Rough figures, taken from calculations and perturbed at random

approximate HSE06 gives Si occupying one Hf site in the first coordination shell of Ca occupying one Hf site in monoclinic HfO2 (remark: the host may rearrange around Ca_Hf–Si_Hf(+1); a lower state of Ca_Hf–Si_Hf(+1) may be missing; the host may rearrange around Ca_Hf–Si_Hf(0)) a transition level above valence band (+1/0) of 0.4 eV.